Learned estimates of DFT results for possibly hypothetical materials.

| crystal | space group | system | functional | remark | result |
|---|---|---|---|---|---|
| Ni2Ge | Pnma | (210) surface | ML-RPBE | - | DFT-RPBE CO adsorption energy -1.42 eV |
| 1L SnSe contacted by HfSiS | - | - | ML-r2SCAN+rVV10 | - | unrelaxed work of adhesion 0.38 J m⁻² |
| TeCuCdSnS4 | #82 | neutral vacancy on the Cu sublattice, in the copper-rich limit | ML-DFT-r2SCAN | - | energy of formation 0.96 eV |
| K2V3P2PbO13 | #19 | - | ML-r2SCAN+U | - | formation energy from the elements -2.47 eV per atom |
| FeZn4Se5 (010) | #46 | - | ML-DFT-r2SCAN | - | IP 5.24 eV |
| LiCd2Zn2AlS6 | P21 | Cl on S's site | an ML model of the study of a defect (r2SCAN+rVV10, against HSE06's band edges, with one trapped carrier's self-interaction removed) | further charges may be stable | defect formation enthalpy at mid-gap E_F under the growth conditions most favourable to the defect 0.20 eV |
| CoCaGe | #62 | - | ML-r2SCAN+rVV10 | - | formation energy from the elements -0.39 eV per atom |
| amorphous Pt87Ti13 oxide | - | - | ML-r2SCAN+rVV10 | a learned potential made the glass | material density 7.46 g/cc |
| 1L WSe2 contacted by Ru (10-11) | - | - | ML-r2SCAN+rVV10 | - | unrelaxed work of adhesion 1.33 J m⁻² |
| HoPO4 | #82 | interstitial H, defect formation energy minimized over growth conditions | ML-r2SCAN with HSE06 band edges | further charges may be stable | energy of defect formation with the Fermi level at the gap centre 2.04 eV |
| TiAlMgOx glass (Ti:Al:Mg = 52:36:12) | - | - | ML-r2SCAN+rVV10 | a learned potential made the glass | modulus of elasticity 134 GPa |
| CdLi4Ge2S7 | #9 | Cd-site In | ML-r2SCAN with HSE06 band edges | further charges may be stable | E(+1/0) - E_VBM 2.70 eV |
| Ba4AcDyZn2Bi4 | P6/mmm | - | ML-DFT-r2SCAN | 4f levels left out | estimated band-gap energy 0.00 eV |
| PdNiCu2Zn2Ba6 (111) | #25 | - | ML-r2SCAN+rVV10 | - | work function 2.40 eV |
| ZnMgRaTe3 | #71 | - | ML-DFT-HSE06 | - | estimated band-gap energy 1.70 eV |
| Ti | #194 | isolated Al impurity | ML-DFT-r2SCAN | - | enthalpy of dissolution of the solute from its elemental form -1.01 eV |
| HfGeO4 (010) | #65 | - | ML-DFT-r2SCAN | - | IP 7.77 eV |
| C12H16N2O5 (001) | #2 | - | ML-DFT-r2SCAN | - | surface formation energy 0.09 J m⁻² |
| β-In0.5Ga1.5O3/β-AlGaO3 on β-Al0.5In0.5GaO3(010) | - | - | an ML model of a dielectric-dependent hybrid+SOC | this method failed a lab check | conduction-band edge of β-AlGaO3 above that of β-In0.5Ga1.5O3 1.35 eV |
| CuGeO3 | #62 | neutral vacancy on the Cu sublattice, in the copper-rich limit | ML-DFT-r2SCAN | - | energy of formation 3.62 eV |
| LiPt2Ir4 | R-3m | - | ML-DFT-r2SCAN | - | formation energy from the elements -0.11 eV per atom |
| Rh3CoCr10O22 | #12 | - | ML-DFT-HSE06 | - | estimated band-gap energy 0.62 eV |
| Al2Li2SiGeS4O4 | #2 | - | ML-DFT-r2SCAN | - | formation energy from the elements -1.95 eV per atom |
| glassy Fe–Zr–B (76 at.% Fe, 14 at.% Zr and 10 at.% B) | - | - | ML-DFT-r2SCAN | a learned potential made the glass | E_form 0.04 eV per atom |